Cu₃O₈S₂Se₃Si₂ (space group P1̄)
functional: ML-r2SCAN
mean linear thermal expansion at 300 K: 12.5 ppm/K

Al₂O₅Ti (space group Cmcm)
functional: ML-r2SCAN
mean linear thermal expansion at 300 K: 6.8 ppm/K

ScGe7N12 (space group Pm)
functional: ML-r2SCAN, quasi-harmonic to first order
mean linear thermal expansion at 300 K by r2SCAN: 3.3 10⁻⁶/K

Ba₁₆O₃₂Sn₇Zr (space group C2/m)
functional: ML-r2SCAN, quasi-harmonic to first order
mean linear thermal expansion at 300 K by r2SCAN: 10.0 10⁻⁶/K